ML-r2SCAN with HSE06 band edges predicts that c-BN(001) contacted by CrP₂ (remark: this method failed a lab check) has an electron barrier of 3.14 eV.

ML-r2SCAN with HSE06 band edges predicts that AlGaN₂(101̄0) contacted by Hf₃Rh₅ (remark: this method failed a lab check) has an electron barrier of 1.77 eV.

ML-r2SCAN with HSE06 band edges gives LaZn5 on ZnS(110) (remark: this method failed a lab check) an electron barrier of 1.06 eV.

ML-r2SCAN with HSE06 band edges predicts that YSe on Si(111), with segregated Be (remark: this method failed a lab check) has an electron barrier of 0.59 eV.

ML-r2SCAN with HSE06 band edges predicts that InGaP₂(001) contacted by InP₃ (remark: this method failed a lab check) has an electron barrier of 0.86 eV.

ML-r2SCAN with HSE06 band edges gives Si(111) contacted by RuAl (remark: this method failed a lab check) an electron barrier of 0.64 eV.

ML-r2SCAN with HSE06 band edges predicts that In₂AsP(001) contacted by TaB (remark: this method failed a lab check) has an electron barrier of 0.06 eV.

ML-r2SCAN with HSE06 band edges predicts that BeTe(001) contacted by Hf₃Si₂ (remark: this method failed a lab check) has an electron barrier of 1.74 eV.

ML-r2SCAN with HSE06 band edges gives ZnTe(001) contacted by ScB₁₂ (remark: this method failed a lab check) an electron barrier of 0.95 eV.

ML-r2SCAN with HSE06 band edges gives Sc3Si5 on 3C-SiC(001) (remark: this method failed a lab check) an electron barrier of 0.08 eV.

ML-r2SCAN with HSE06 band edges predicts that Mg2Au on AlGaN2(000-1) (remark: this method failed a lab check) has an electron barrier of 1.88 eV.

ML-r2SCAN with HSE06 band edges predicts that Zr3Cu4Si2 on AlN(0001) (remark: this method failed a lab check) has an electron barrier of 2.39 eV.